Cr<sub>1.78</sub>Fe<sub>0.22</sub>GeC: ML-estimated Debye temperature = 677 kelvins